Machine-learning estimates, not calculations

crystal & symmetry & system & method & remark & result \\
\hline
quartz (silicon(IV) oxide) & P3$_2$21, #154 & gallium-beryllium pair (Ga$_{\mathrm{Si}}$–Be$_{\mathrm{Si}}$) & estimated DFT-HSE06 & shallow levels aren't counted & transition level ε(1+/0) measured from the VBM 0.27 eV \\
α-aluminium oxide & - & sodium-gallium pair (Na$_{\mathrm{i}}$–Ga$_{\mathrm{Al}}$) & estimated DFT-HSE06 & shallow levels aren't counted & transition level ε(1+/1−) measured from the VBM 6.71 eV \\
C & Fd-3m & Be on C's site next to H on C's site & ML-estimated DFT-HSE06 & shallow levels aren't counted & transition level ε(1−/2−) measured from the VBM 2.67 eV \\
2H-tungsten(IV) sulfide & P6$_3$/mmc, #194 & zirconium-germanium pair (Zr$_{\mathrm{W}}$–Ge$_{\mathrm{W}}$) & ML-predicted DFT-HSE06 & shallow levels aren't counted & transition level ε(0/1−) measured from the VBM 0.06 eV \\
InGaZnO4 & P2/m & B on In's site next to interstitial Zn, an ordered alloy & ML-predicted DFT-HSE06 & shallow levels aren't counted & transition level ε(2+/0) measured from the VBM 2.73 eV \\
monoclinic ZrO2 & P21/c & Ga on Zr's site next to a vacancy of Zr & ML-DFT-HSE06 & shallow levels aren't counted & transition level ε(1−/3−) measured from the VBM 2.08 eV \\
anatase (titanium(IV) oxide) & - & yttrium-carbon pair (Y$_{\mathrm{Ti}}$–C$_{\mathrm{O}}$) & ML-predicted DFT-HSE06 & shallow levels aren't counted & transition level ε(1+/0) measured from the VBM 3.21 eV \\
zinc-blende indium monophosphide & - & magnesium-iron pair (Mg$_{\mathrm{In}}$–Fe$_{\mathrm{In}}$) & ML-estimated DFT-HSE06 & shallow levels aren't counted & transition level ε(0/1−) measured from the VBM 0.19 eV \\
zinc-blende ZnS & - & arsenic-silver pair (As$_{\mathrm{Zn}}$–Ag$_{\mathrm{Zn}}$) & ML-DFT-HSE06 & shallow levels aren't counted & transition level ε(1−/2−) measured from the VBM 2.64 eV \\
baddeleyite-type hafnium dioxide & - & hydrogen-arsenic pair (H$_{\mathrm{i}}$–As$_{\mathrm{O}}$) & ML-estimated DFT-HSE06 & shallow levels aren't counted & transition level ε(2+/0) measured from the VBM 2.19 eV \\
4H-carborundum & - & magnesium-beryllium pair (Mg$_{\mathrm{C}}$–Be$_{\mathrm{Si}}$) & ML-DFT-HSE06 & shallow levels aren't counted & transition level ε(1+/0) measured from the VBM 0.73 eV \\
sinoite (disilicon dinitride oxide) & - & scandium-boron pair (Sc$_{\mathrm{Si}}$–B$_{\mathrm{Si}}$) & surrogate DFT-HSE06 & shallow levels aren't counted & transition level ε(0/1−) measured from the VBM 1.28 eV \\
cubic boron nitride & - & copper-nickel pair (Cu$_{\mathrm{i}}$–Ni$_{\mathrm{B}}$) & estimated DFT-HSE06 & shallow levels aren't counted & transition level ε(1+/0) measured from the VBM 1.67 eV \\
CuAu-I ordered InGaAs$_2$ & P$\bar{4}$m2, #115 & hydrogen-tellurium pair (H$_{\mathrm{i}}$–Te$_{\mathrm{As}}$), ordered arrangement of the alloy atoms & surrogate DFT-HSE06 & shallow levels aren't counted & transition level ε(2+/0) measured from the VBM 0.54 eV \\
tetragonal strontium titanium oxide & I4/mcm, #140 & chlorine-boron pair (Cl$_{\mathrm{i}}$–B$_{\mathrm{Ti}}$) & ML-estimated DFT-HSE06 & shallow levels aren't counted & transition level ε(1+/0) measured from the VBM 0.8 eV \\
zinc-blende ZnSe & F-43m & Hf on Zn's site next to a vacancy of Se & estimated DFT-HSE06 & shallow levels aren't counted & transition level ε(4+/2+) measured from the VBM 0.37 eV \\